compound, symmetry, system, theory, remark, result
a-Y0.5La0.5O1.29N0.14 in contact with GaN, -, -, ML-r2SCAN with hybrid band edges, a learned potential made the glass; this method failed a lab check, conduction band discontinuity (Y0.5La0.5O1.29N0.14 relative to GaN) 1.3 eV
Tl(0001) on Zr-ended CaZrO3(010) (orthorhombic perovskite structure), -, -, ML-r2SCAN+rVV10 with HSE06 band edges, -, barrier height ΦBn 2.0 eV
Ba1 F1 P1 Zn1, P4/nmm, "neutral zinc vacancy (VZn), Zn-rich", ML-r2SCAN+rVV10, -, formation enthalpy 2.1 eV
B2 Co5 Mn1 Ti2(3 1 1), P4/mbm, -, ML-r²SCAN, -, DFT-r2SCAN adsorption energy of atomic carbon 1.0 eV
Cl7 Rb3 Sr2, I4/mmm, -, ML-r2SCAN+rVV10, -, hole eff. mass 6 m₀
film of ZrIr on a-Al2O3, -, -, ML-r²SCAN, a learned potential made the glass; this method failed a lab check, effective work function (EWF) 3.8 eV
GaAs0.375Sb0.625/In0.25Ga0.75As (substrate: GaAs(001)), -, -, ML-HSE06+SOC, this method failed a lab check, conduction band offset of In0.25Ga0.75As with respect to GaAs0.375Sb0.625 -0.4 eV
amorphous Hf0.47Si0.31Zr0.22O0.938N0.708, -, -, ML-r2SCAN+rVV10, a learned potential made the glass, formation energy E_f -2.6 eV/atom